ML-r2SCAN+U gives CoInV3Ca3O12 in R3m, no. 160 (at 300 kelvin) a lattice contribution to thermal conductivity in the isotopically pure limit of 2.99 W/(m·K). ML-r²SCAN predicts that CdAlPS in R3m has a mean κ_lat at 300 K with no phonon–isotope scattering (r2SCAN phonon BTE) of 19.0 W/(m·K). ML-r²SCAN gives ruthenium diselenide (RuSe2) in Pnnm, no. 58 (at 300 kelvin) a lattice contribution to thermal conductivity in the isotopically pure limit of 31.8 W/(m·K). ML-r²SCAN predicts that Ni2GeO3 in C2/c (temperature: 300) has a mean κ_lat at 300 K with no phonon–isotope scattering (r2SCAN phonon BTE) of 6.2 W/(m·K). ML-r2SCAN+rVV10 gives TiSc2CaO6 in R3, no. 146 (at 300 kelvin) a lattice contribution to thermal conductivity in the isotopically pure limit of 7.3 W/(m·K). ML-r2SCAN+rVV10 predicts that europous bromide (EuBr2) in P21/c, no. 14 (at 300 kelvin) has a lattice contribution to thermal conductivity in the isotopically pure limit of 0.65 W/(m·K). ML-r²SCAN gives La6NiGe2S14 in P3 (at 300 K) a lattice contribution to thermal conductivity in the isotopically pure limit of 1.67 W/(m·K). ML-r2SCAN+rVV10 predicts that SnMgAg2S4 in P-1, no. 2 (temperature: 300) has a mean κ_lat at 300 K with no phonon–isotope scattering (r2SCAN phonon BTE) of 0.56 W/(m·K). ML-r²SCAN predicts that Be8GeSi2As2S7 in P-1, no. 2 has a mean κ_lat at 300 K with no phonon–isotope scattering (r2SCAN phonon BTE) of 44 W/(m·K). ML-r2SCAN+rVV10 predicts that lithium gallium diselenide (LiGaSe2) in I-42d, no. 122 has a mean κ_lat at 300 K with no phonon–isotope scattering (r2SCAN phonon BTE) of 10.5 W/(m·K). ML-r²SCAN predicts that calcium thioaluminate (CaAl2S4) in P-1, no. 2 (temperature: 300) has a mean κ_lat at 300 K with no phonon–isotope scattering (r2SCAN phonon BTE) of 2.86 W/(m·K). ML-r2SCAN+rVV10 predicts that Co2MgHf4TeS8 in I-4, no. 82 (at 300 kelvin) has a lattice contribution to thermal conductivity in the isotopically pure limit of 4.2 W/(m·K). ML-r²SCAN gives CuScP2O8 in P21/m, no. 11 (at 300 kelvin) a lattice contribution to thermal conductivity in the isotopically pure limit of 5.6 W/(m·K). ML-r²SCAN gives NiSr4O5 in I-4, no. 82 (temperature: 300) a mean κ_lat at 300 K with no phonon–isotope scattering (r2SCAN phonon BTE) of 3.4 W/(m·K). ML-r²SCAN gives Cs3Bi2NbV2S12 in Cc (temperature: 300) a mean κ_lat at 300 K with no phonon–isotope scattering (r2SCAN phonon BTE) of 0.33 W/(m·K). ML-r²SCAN predicts that In2Al5As7 in P-43m, no. 215 (temperature: 300) has a mean κ_lat at 300 K with no phonon–isotope scattering (r2SCAN phonon BTE) of 25.4 W/(m·K). ML-r2SCAN+U gives layered perovskite Ti3La2K2O10 (at 300 kelvin) a lattice contribution to thermal conductivity in the isotopically pure limit of 3.5 W/(m·K). ML-r2SCAN+U predicts that LaTaMg2O6 in Pnma, no. 62 (at 300 kelvin) has a lattice contribution to thermal conductivity in the isotopically pure limit of 3.9 W/(m·K). ML-r²SCAN gives SnZnAg2OS3 in P1, no. 1 (at 300 kelvin) a lattice contribution to thermal conductivity in the isotopically pure limit of 0.66 W/(m·K). ML-r²SCAN gives BaInON in Pca21 a mean κ_lat at 300 K with no phonon–isotope scattering (r2SCAN phonon BTE) of 3.22 W/(m·K). ML-r²SCAN gives CoTaGe in F-43m, no. 216 (at 300 kelvin) a lattice contribution to thermal conductivity in the isotopically pure limit of 31.5 W/(m·K). ML-r2SCAN+U predicts that CsSmCoWO6 in P21 (at 300 K) has a lattice contribution to thermal conductivity in the isotopically pure limit of 2.38 W/(m·K). ML-r²SCAN gives sodium cobalt oxide (NaCoO2) in Fd-3m, no. 227 (temperature: 300) a mean κ_lat at 300 K with no phonon–isotope scattering (r2SCAN phonon BTE) of 28.4 W/(m·K). ML-r²SCAN predicts that SrSi2O5 in Pnma, no. 62 has a mean κ_lat at 300 K with no phonon–isotope scattering (r2SCAN phonon BTE) of 3.18 W/(m·K). ML-r2SCAN+rVV10 predicts that filled skutterudite Fe4ThP12 (temperature: 300) has a mean κ_lat at 300 K with no phonon–isotope scattering (r2SCAN phonon BTE) of 19.9 W/(m·K). ML-r2SCAN+rVV10 gives ordered SiTe0.5Se0.5 in P1, no. 1 (at 300 kelvin) a lattice contribution to thermal conductivity in the isotopically pure limit of 4.2 W/(m·K). ML-r2SCAN+rVV10 predicts that C7H8Cl3N in P21/c, no. 14 (at 300 kelvin) has a lattice contribution to thermal conductivity in the isotopically pure limit of 1.06 W/(m·K). ML-r²SCAN gives Be15CaO16 in F-43m, no. 216 (temperature: 300) a mean κ_lat at 300 K with no phonon–isotope scattering (r2SCAN phonon BTE) of 41 W/(m·K). ML-r²SCAN predicts that LaTa3Tl2O11 in P1 (at 300 K) has a lattice contribution to thermal conductivity in the isotopically pure limit of 1.68 W/(m·K). ML-r²SCAN predicts that Mg3SeS2 in Cmc21, no. 36 (temperature: 300) has a mean κ_lat at 300 K with no phonon–isotope scattering (r2SCAN phonon BTE) of 13.8 W/(m·K). ML-r2SCAN+rVV10 predicts that PdIn7O8F8 in P42nm, no. 102 (at 300 kelvin) has a lattice contribution to thermal conductivity in the isotopically pure limit of 4.9 W/(m·K). ML-r2SCAN+rVV10 predicts that Mg4TeSe2S in P-4m2, no. 115 (at 300 kelvin) has a lattice contribution to thermal conductivity in the isotopically pure limit of 11.0 W/(m·K).